Neural-network predictions (not first-principles results).

| Formula | Theory | Remark | Work of separation (WoS) [J m-2] |
|---|---|---|---|
| TaSi2(10-10)/Bi2Te3(0001) interface | ML-r2SCAN+rVV10 | this method failed a lab check | 1.23 |
| t-HfO2(101)/BaCu2O2(001) interface | ML-r2SCAN+rVV10 | this method failed a lab check | 1.12 |
| Nb3Pt(100)/Zr(10-10) interface | ML-r2SCAN+rVV10 | this method failed a lab check | 4.56 |
| Sn(100)/SrPd5(0001) interface | ML-r2SCAN+rVV10 | this method failed a lab check | 3.10 |
| BaSrTi2O6(100) [perovskite (110)]/CsCl(110) interface | ML-r2SCAN+rVV10 | this method failed a lab check | 0.59 |
| IrGe(011)/Mo5Si3(100) interface | ML-r2SCAN+rVV10 | this method failed a lab check | 3.62 |
| MoP(10-10)/tetragonal YSi2(001) interface | ML-r2SCAN+rVV10 | this method failed a lab check | 2.05 |
| I-42d ZnSiAs2(110) on I-4 ZnGa2Te4(100) | ML-r2SCAN+rVV10 | this method failed a lab check | 0.33 |
| hexagonal La(0001)/Ba2ZnO3(001) interface | ML-r2SCAN+rVV10 | this method failed a lab check | 1.16 |
| SrF2(110)/Rb2Se(111) interface, coincidence cell 2 | ML-r2SCAN+rVV10 | this method failed a lab check | 0.41 |
| Lu2Si2O7(110)/SnO2(110) interface | ML-r2SCAN+rVV10 | this method failed a lab check | 1.27 |
| Im-3m V(100) on P312 SrGeTeO6(11-22) | ML-r2SCAN+rVV10 | this method failed a lab check | 4.72 |
| CaI2(0001)/Ba5Sb4(201) interface | ML-r2SCAN+rVV10 | this method failed a lab check | 0.27 |
| PrB6(111)/Sr2ZnN2(001) interface | ML-r2SCAN+rVV10 | this method failed a lab check | 0.84 |
| Pmc21 AlInN2(100) [wurtzite (11-20)] on Ia-3 Lu2O3(110) | ML-r2SCAN+rVV10 | this method failed a lab check | 2.02 |
| Ir2Si(010)/trigonal SiO2(10-11) interface, coincidence cell 2 | ML-r2SCAN+rVV10 | this method failed a lab check | 2.17 |
| Immm RbO(013) on F-43m ZnTe(110), fit 2 | ML-r2SCAN+rVV10 | this method failed a lab check | 0.24 |
| P63/mmc Mg(10-10) on Fm-3m CaF2(110), fit 2 | ML-r2SCAN+rVV10 | this method failed a lab check | 0.55 |
| Sb2Te(0001)/MgV2O6(001) interface | ML-r2SCAN+rVV10 | this method failed a lab check | 0.27 |
| InGaSb2(001) [zincblende (100)]/BiOF(001) interface | ML-r2SCAN+rVV10 | this method failed a lab check | 0.38 |
| Fd-3m ZnCr2O4(100) on P-3m1 CaMg2As2(10-11) | ML-r2SCAN+rVV10 | this method failed a lab check | 1.62 |
| PtSe2(0001)/AgInO2(01-12) interface | ML-r2SCAN+rVV10 | this method failed a lab check | 0.52 |
| TiSe(10-10)/MoSe2(0001) interface | ML-r2SCAN+rVV10 | this method failed a lab check | 0.31 |
| Ti2AlN(0001)/NbTe4(100) interface | ML-r2SCAN+rVV10 | this method failed a lab check | 2.63 |